Estimates from a network trained on simulations for real and hypothetical materials (not calculations)

crystal	space group	method	result
ordered YSe0.75S0.25 (01-15) surface	R-3m	ML-r2SCAN meta-GGA	work function 2.77 eV
calcium copper yttrium selenide (CaCuYSe3)	P21/m	ML-r2SCAN meta-GGA	shear modulus 26.4 GPa